Estimates, from a fitted model

compound | ML-estimated thermal conductivity [W m⁻¹ K⁻¹]
barium iron bismuth oxide Ba₃FeBi₃O₉ 1.20
AsIrPb 5.3
Mg2Si0.56Ge0.44 4.05
barium lutetium selenide BaLu₄Se₇ 1.26
Cu₀.₄₀₅Au₀.₀₄₅Ag₀.₅InTe₂ 1.42
Bi₈In₃K₃Na₂Te₁₉ 0.460
copper cobalt sulfide CuCoS₂ 7.5
zirconium molybdenum chloride ZrMoCl 6.5
strontium palladium platinum oxide Sr₃PdPtO₆ 2.00
zinc gallium tin antimonide ZnGaSnSb₃ 3.19
manganese cadmium oxide Mn₀.₈₉Cd₀.₁₁O 4.03
calcium strontium fluoride Ca₀.₅Sr₀.₅F₂ 4.36
indium copper oxide In₂Cu₄O₇ 5.3
MoIr8 69
cadmium manganese phosphide CdMnP₂ 4.36
Tm-Pt-Bi compound TmPtBi (F4̄3m, No. 216) 2.52
Cu2Al2Se5 2.62
CaZnAsF 2.66
NdAg3Se3 0.487
rhodium gallium antimonide RhGaSb 17.2
CuBiSeO0.3Cl1.7 0.66
Fe₁.₉₅Mg₀.₀₅SiO₄ 2.97
nickel platinum antimonide NiPtSb 21.4
silver samarium titanium oxide AgSmTi₂O₆ 1.43
Hg₂IP₇ 1.54
calcium mercury oxide CaHgO₂ (P3₂21, No. 154) 4.54
NaCaF3 3.66
Ni₃Sb₀.₁₅P₀.₈₅ 12.3
CGe 536
ISe (C2/m, No. 12) 1.04
chromium germanide CrGe₂ 3.87
Ag1.592Tl0.398Se 0.203